Rough figures, taken from calculations and perturbed at random.

As for B migration by the vacancy mechanism in SiC (P63mc, 4H, on C's site, paired with a vacancy of C, charge +1), the maximum E_saddle among steps that move the dopant with approximate HSE comes out at 3.64 eV.
Property: pair binding energy for (F_{O}-Zr_{Hf})^+1 from F_{O}^+1 + Zr_{Hf}^0 (positive = bound); system: Zr_{Hf}-F_{O} in baddeleyite-type hafnia; approximate HSE value: 0.0 eV.
For Cu migration by the vacancy mechanism in ZnS (F-43m, zinc-blende, on Zn's site, paired with a vacancy of Zn, charge -3) (remark: The guest and the vacancy have formal charges of one sign, so they may repel, and be kept together only by the definition), the approximate r²SCAN three-dimensional migration energy is about 1.29 eV.
Going by approximate r2SCAN+rVV10 with HSE06 band edges, the VBO (ZrS2 − MoS2) for MoS2 on ZrS2 (remark: this method failed a lab check: barrier for holes) should be about -0.66 eV.
At the approximate HSE level, the (+1/0) charge transition level above the VBM for Li_{i}-Mn_{Ga} in gallium nitride (GaN) is about 0.56 eV.
What does approximate HSE give for the metastable (+3/+2) charge transition level above the VBM of S_{O}-Lu_{Hf} in m-hafnia (remark: a level of Lu_Hf–S_O may be missing)? about 2.63 eV.
Modelling the P-doped a-Ti0.50Si0.50/Si contact (wide-cell sample 1, dopant on Si site 1 in plane 3, with 4 Si neighbors) with approximate HSE06 (VASP, unrelaxed), one finds that the shift in the Schottky barrier for electrons is -0.38 eV.
For Co_{i} in silicon (Si), the (+1/0) charge transition level above the VBM expected from approximate r²SCAN is -0.3 eV.
With the approximate HSE functional, the pair binding energy for neutral defects (positive = bound) for C on As's site next to a vacancy of Ga in zinc-blende GaAs (F-43m) (remark: C_As–v_Ga(0) can rearrange into a lower defect; the host may rearrange around C_As–v_Ga(0); C_As–v_Ga can rearrange into a lower defect; v_Ga can rearrange into a lower defect) works out to 0.7 eV.
The pair binding energy for E_F = E_v + E_g/2 (positive = bound) that approximate HSE assigns to C on Si's site next to interstitial Ni in diamond cubic Si (Fd-3m) is 0.23 eV.
The energy at the In site in bulk In0.5Al0.5As relative to the main interface site for zinc incorporated on aluminum, gallium or indium sites at the interface between In0.5Al0.5As and the In0.5Ga0.5As(001) substrate (impurity sheet density 1.44×10¹⁴ cm⁻²), according to approximate r²SCAN, is about 0.27 eV.
The table lists the approximate HSE E(As site, 4th atomic layer of GaAs) − E(main interface site) for substitutional Te on the As site at the Al0.25Ga0.75As/GaAs(001) interface (impurity sheet density 1.56×10¹⁴ cm⁻²) as 0.00 eV.
This section concerns S_{N}-B_{Al} in aluminum nitride (AlN), whose metastable (+1/0) charge transition level below the CBM in approximate HSE is 0.1 eV.
Within the approximate r2SCAN with hybrid band edges approximation, the VBO (barrier for holes) for amorphous Y0.8Zr0.2O1.6 on 4H-SiC (remark: a learned potential made the glass) takes the value 2.72 eV.
